Machine-learning estimates for real and hypothetical materials:

Compound, Method, Schottky barrier to the conduction band [eV]
CuAu(101) on KBr(001) (rock salt structure), ML-r²SCAN+rVV10 with HSE06 band edges, 2.63
Co(0001)/brookite-structured TiO2(110) stack, ML-r²SCAN+rVV10 with HSE06 band edges, 0.44
Na(110) on LiAlO2(100) (γ-LiAlO2 structure), ML-r²SCAN+rVV10 with HSE06 band edges, 0.96
Nb(110)/SnO2(101) stack, ML-r²SCAN+rVV10 with HSE06 band edges, -0.33